Properties predicted by machine learning for materials that may not exist (not first-principles results).

Calculations on Pd(111) on TiO2-ended BaTiO3(001) (cubic perovskite structure) with ML-r2SCAN+rVV10 (remark: this method failed a lab check) yield a work of separation of 1.50 J/m². Calculations on a Ga(010) coating on NiGe(111) (MnP type) with ML-r2SCAN+rVV10 (remark: this method failed a lab check) yield a work of separation of 2.08 J/m². Calculations on a Mo(110) coating on SnO₂(110) (rutile type) with ML-r2SCAN+rVV10 (remark: this method failed a lab check) yield a work of separation of 2.62 J/m². With ML-r2SCAN+rVV10, we obtain for a Bi(0001) coating on Sr-terminated SrSnO₃(010) (orthorhombic perovskite type) (remark: this method failed a lab check) a work of separation of 0.37 J/m².